Predictions of a model fitted to DFT for known or invented materials (not first-principles results):

glassy GeS (atomic ratio Ge:S = 92:8) by ML-r2SCAN+D3 (remark: a learned potential made the glass) => formation energy -0.09 eV/atom
glassy AsSe (atomic ratio As:Se = 53:47) by ML-r2SCAN+D3 (remark: a learned potential made the glass) => formation energy 0.02 eV/atom
glassy Si18.6Ti18.6O40.3N22.6 by ML-r²SCAN (remark: a learned potential made the glass) => formation energy -2.20 eV/atom
glassy GeSiSe (atomic ratio Ge:Si:Se = 36:24:40) by ML-r2SCAN+D3 (remark: a learned potential made the glass) => formation energy -0.10 eV/atom
glassy GeSiSb (atomic ratio Ge:Si:Sb = 19:20:61) by ML-r2SCAN+D3 (remark: a learned potential made the glass) => formation energy 0.01 eV/atom
glassy GaSiAsTe (atomic ratio Ga:Si:As:Te = 6:50:23:21) by ML-r2SCAN+D3 (remark: a learned potential made the glass) => formation energy -0.09 eV/atom
amorphous Ga45Se42S13 by ML-r2SCAN+D3 (remark: a learned potential made the glass) => formation energy -0.67 eV/atom
amorphous Si45Sc36La19 oxynitride with 14% N by ML-r²SCAN (remark: a learned potential made the glass) => formation energy -3.08 eV/atom